A fitted model's guesses for real and hypothetical materials (not simulated directly).

compound, space group, method, remark, minimum lattice thermal conductivity [W/(m K)]
CrMoRh6, P4/mmm, ML-r²SCAN, "probably metallic, and in good metals electrons carry most of the heat", 1.34
triclinic Fr2 Ge1 Li2 O4, P1̄, ML-r²SCAN, -, 0.580
orthorhombic Cr1 Ir1, Cmme, ML-r²SCAN, "probably metallic, and in good metals electrons carry most of the heat", 1.10
orthorhombic La1 P4 Sn1, Cmmm, ML-r2SCAN+rVV10, "probably metallic, and in good metals electrons carry most of the heat", 0.701
orthorhombic Ba1 Ca3 Ge2 O12 Sn2, P2₁2₁2₁, ML-r²SCAN, -, 1.41
monoclinic S6 Sc1 Zr2, C2/m, ML-r2SCAN+rVV10, "probably metallic, and in good metals electrons carry most of the heat", 0.611
monoclinic Ir2 Mn1 O10 P2, P2₁/c, ML-r2SCAN+U, -, 1.30
tetragonal Co1 Ga1 Ni1 Ru1, I4̄m2, ML-r²SCAN, "probably metallic, and in good metals electrons carry most of the heat", 1.19
orthorhombic Al3 Se2, Fdd2, ML-r2SCAN+rVV10, "probably metallic, and in good metals electrons carry most of the heat", 0.613
Hf3Zr3TiAs8, R3m, ML-r²SCAN, "probably metallic, and in good metals electrons carry most of the heat", 0.804
ZrTi2Nb4Sb4, Pm, ML-r²SCAN, "probably metallic, and in good metals electrons carry most of the heat", 0.767
monoclinic Ag2 C1 O7 Rh1 Ti1 Tl1, P2/m, ML-r2SCAN+U, -, 0.811
AgBNb2S6, Fdd2, ML-r²SCAN, -, 0.617
tetragonal Au1 Ca5 Rh2, I4/mcm, ML-r²SCAN, "probably metallic, and in good metals electrons carry most of the heat", 0.477
monoclinic Ga2 Pt1 Sc2, C2/m, ML-r²SCAN, "probably metallic, and in good metals electrons carry most of the heat", 0.772
triclinic Cr3 Mg1 O7, P1̄, ML-r2SCAN+U, -, 1.78